The numbers that follow are not calculations or measurements: all are machine-learned estimates of what the specified method would give. Some random noise has been added.

ML-HSE06 pairing energy (isolated neutral defects minus neutral pair, positive if bound) for the 1NN complex of one F atom in an interstitial position with an extra Co atom between lattice sites in Al2O3 (R-3c): about 6.04 eV.
Next is a vacancy on the Ce sublattice paired with one Ru atom in place of a host Ce atom at nearest-neighbour distance in CeO2, where ML-HSE06 puts the pair binding energy (energy of the isolated neutral defects minus that of the neutral pair) at -0.49 eV.
If ML-HSE06 is used for the Ba_Ga substitutional defect and Mn at an interstitial site side by side in zinc-blende GaP, the resulting binding energy (cost of moving the two defects far apart, all species neutral) is 2.4 eV.
If ML-HSE06 is used for one Cr atom in place of a host Ge atom in the first coordination shell of one vanadium atom in an interstitial position in quartz-type GeO2, the resulting defect binding energy (pair and separate parts all uncharged, positive means bound) is 4.4 eV.
When Bi occupying one O site and Sc substituting for Zr on neighbouring sites in HfZrO4 (Pc) is treated with ML-HSE06, the binding energy (drop in energy from two distant neutral defects to one neutral pair) is 2.3 eV.
Note on a pair of adjacent defects in In2O3 comprising an extra Pt atom between lattice sites and Cd substituting for In: binding energy (neutral pair relative to its separate neutral parts, positive if bound) with ML-HSE06 is 3.0 eV.
Density functional theory with ML-HSE06 puts the binding energy (neutral pair relative to its separate neutral parts, positive if bound) for a complex of Si on the N sublattice and one H atom in place of a host N atom at nearest-neighbour separation in bulk hexagonal BN at 3.8 eV.
